Estimates from a network trained on simulations for materials that may not exist (not simulated directly):

With ML-r2SCAN, we obtain for a stack with a mixed oxide of lutetium (75%) and strontium (25%) between amorphous SiO2 and amorphous HfO2 (remark: a learned potential made the glass; this method failed a lab check; the HfO2 is largely crystalline) a threshold shift of -0.497 V.
Calculations on amorphous SiO2/HfO2 with an oxide layer of Tm with ML-r2SCAN (remark: a learned potential made the glass; this method failed a lab check; the HfO2 is largely crystalline) yield a threshold shift of -0.244 V.
With ML-r2SCAN, we obtain for amorphous SiO2/HfO2 with an oxide layer of 75% V and 25% Tb (remark: a learned potential made the glass; this method failed a lab check; the HfO2 is largely crystalline) a threshold shift of -0.222 V.
With ML-r2SCAN, we obtain for amorphous SiO2/HfO2 with an oxide layer of 75% Al and 25% Po (remark: a learned potential made the glass; this method failed a lab check; the HfO2 is largely crystalline) a threshold shift of -0.397 V.
Calculations on a stack with a mixed oxide of zirconium (75%) and calcium (25%) between amorphous SiO2 and amorphous HfO2 with ML-r2SCAN (remark: a learned potential made the glass; this method failed a lab check; the HfO2 is largely crystalline) yield a threshold shift of -0.299 V.
With ML-r2SCAN, we obtain for a stack with a mixed oxide of magnesium (50%) and tin (50%) between amorphous SiO2 and amorphous HfO2 (remark: a learned potential made the glass; this method failed a lab check; the HfO2 is largely crystalline) a threshold shift of -0.164 V.
Calculations on a stack with a mixed oxide of gadolinium (75%) and protactinium (25%) between amorphous SiO2 and amorphous HfO2 with ML-r2SCAN (remark: a learned potential made the glass; this method failed a lab check; the HfO2 is largely crystalline) yield a threshold shift of -0.304 V.
Calculations on amorphous SiO2/HfO2 with an oxide layer of 75% Sm and 25% Te with ML-r2SCAN (remark: a learned potential made the glass; this method failed a lab check; the HfO2 is largely crystalline) yield a threshold shift of -0.492 V.
With ML-r2SCAN, we obtain for a stack with a mixed oxide of actinium (50%) and aluminum (50%) between amorphous SiO2 and amorphous HfO2 (remark: a learned potential made the glass; this method failed a lab check; the HfO2 is largely crystalline) a threshold shift of -0.337 V.
Calculations on amorphous SiO2/HfO2 with an oxide layer of 75% La and 25% Na with ML-r2SCAN (remark: a learned potential made the glass; this method failed a lab check; the HfO2 is largely crystalline) yield a threshold shift of -0.969 V.
With ML-r2SCAN, we obtain for a stack with a mixed oxide of actinium (50%) and yttrium (50%) between amorphous SiO2 and amorphous HfO2 (remark: a learned potential made the glass; this method failed a lab check; the HfO2 is largely crystalline) a threshold shift of -0.518 V.
Calculations on a stack with a mixed oxide of lanthanum (75%) and titanium (25%) between amorphous SiO2 and amorphous HfO2 with ML-r2SCAN (remark: a learned potential made the glass; this method failed a lab check; the HfO2 is largely crystalline) yield a threshold shift of -0.496 V.